Estimated by a model fitted to DFT

HfO2 (Pca21), interstitial N next to interstitial vanadium (V, which isn't a vacancy) by ML-estimated HSE (remark: shallow levels aren't counted) => (0/1-) charge transition level above the VBM 4.53 eV